Co4Al3Si (space group P63/mmc)
functional: ML-DFT (r2SCAN)
enthalpy of formation: -0.40 eV atom⁻¹

C<sub>9</sub>H<sub>12</sub>N<sub>4</sub>O<sub>3</sub> (space group P-1)
functional: ML-r2SCAN+rVV10
enthalpy of formation: -0.25 eV atom⁻¹

Bi<sub>3</sub>In<sub>3</sub>VSc<sub>3</sub>S<sub>2</sub> (space group I4/mmm)
functional: ML-r2SCAN+rVV10
enthalpy of formation: -0.81 eV atom⁻¹

ZnSr<sub>2</sub>I<sub>6</sub> (space group P3)
functional: ML-DFT (r2SCAN)
enthalpy of formation: -1.49 eV atom⁻¹

NiCu<sub>6</sub>Ga<sub>3</sub>GeSe<sub>11</sub> (space group P-4)
functional: ML-DFT (r2SCAN)
enthalpy of formation: -0.42 eV atom⁻¹

Zr4SnSb6P (space group P-4m2)
functional: ML-DFT (r2SCAN)
enthalpy of formation: -0.65 eV atom⁻¹

Zr4Os2N (space group Fd-3m)
functional: ML-DFT (r2SCAN)
enthalpy of formation: -0.92 eV atom⁻¹

Ti<sub>2</sub>Pr<sub>2</sub>O<sub>5</sub>S<sub>2</sub> (space group I4/mmm)
functional: ML-rev-vdW-DF2
enthalpy of formation: -3.04 eV atom⁻¹

Tl<sub>2</sub>Au<sub>3</sub>Cs<sub>3</sub> (space group Cmcm)
functional: ML-DFT (r2SCAN)
enthalpy of formation: -0.29 eV atom⁻¹

HfNpBa<sub>2</sub>O<sub>6</sub> (space group C2/m)
functional: ML-DFT (r2SCAN)
enthalpy of formation: -3.53 eV atom⁻¹

SrSbO<sub>3</sub> (space group P2<sub>1</sub>/c)
functional: ML-r2SCAN+rVV10
enthalpy of formation: -2.27 eV atom⁻¹

Sn<sub>3</sub>PdNa<sub>2</sub> (space group P6<sub>3</sub>/mmc)
functional: ML-DFT (r2SCAN)
enthalpy of formation: -0.32 eV atom⁻¹

Mo<sub>2</sub>LuNaO<sub>8</sub> (space group I-4)
functional: ML-hybrid DFT (HSE06)
enthalpy of formation: -2.42 eV atom⁻¹

Hg<sub>2</sub>ZnSc<sub>2</sub>Se<sub>6</sub> (space group Fd-3m)
functional: ML-DFT (r2SCAN)
enthalpy of formation: -1.02 eV atom⁻¹

Cu<sub>2</sub>Co<sub>2</sub>B<sub>6</sub>O<sub>13</sub> (space group I-43m)
functional: ML-DFT (r2SCAN)
enthalpy of formation: -2.02 eV atom⁻¹

AgMnPtO6 (space group C2/c)
functional: ML-DFT (r2SCAN)
enthalpy of formation: -0.84 eV atom⁻¹